Formula, Space group, Case, Method, Remark, (0/−) defect level above the top of the valence band [eV]
Sr5Ga6O14, P21/c, Li on Sr's site, ML-r2SCAN with HSE06 band edges, further charges may be stable, 1.38
Hf6 In5 N25 Ti9, R-3, vacant Ti site (Va_Ti), ML-HSE, further charges may be stable, 0.86
F5 Sr1 Y1, C2/c, Zr at the Y position (Zr_Y), ML-r2SCAN with HSE06 band edges, further charges may be stable, 8.91
LaAlSe2S, R-3, O on Se's site, ML-r2SCAN with HSE06 band edges, further charges may be stable, 2.47
Os2Si3 (osmium sesquisilicide), Pbcn, In at the Si position (In_Si), ML-HSE, further charges may be stable, 0.00
Ga2O3 (gallium sesquioxide), C2/m, Li at the Ga position (Li_Ga), ML-HSE, further charges may be stable, 1.31
In1 Na1 P2 Se6, Fdd2, Ce at the Na position (Ce_Na), ML-r2SCAN+rVV10 with HSE06 band edges, further charges may be stable, 2.08
C24H20CdN10O6, P-1, As at the C position (As_C), ML-HSE, further charges may be stable, 2.36
Al2 Cd1 Te4, I-4, Rh at the Al position (Rh_Al), ML-DD-RSH-CAM, further charges may be stable, 1.30
O1 Te1 Zn2, P3m1, Te-on-Zn antisite (Te_Zn), ML-DD-RSH-CAM, further charges may be stable, 0.91
Ba1 Ca1 I4 O12, P2_1/c, I-on-Ba antisite (I_Ba), ML-r2SCAN with HSE06 band edges, further charges may be stable, 3.30
F6 Ge1 Ti1, P2_13, Ge-on-Ti antisite (Ge_Ti), ML-HSE, further charges may be stable, 3.33